Estimated by a model fitted to DFT

Task: estimate the surrogate HSE06 result for a vacancy of O next to interstitial F in wurtzite ZnO (space group P63mc) (remark: shallow levels aren't counted).
Answer: ε(+/-) − Ev 2.29 eV

Q: What does ML-estimated HSE06 give for In on Ge's site next to interstitial Be in zinc-blende SiGe (space group F-43m) (an ordered alloy)?
A: The pairing energy (isolated defects minus complex) for (In_Ge–Be_i)⁻ from In_Ge⁻ + Be_i⁰ is 0.2 eV.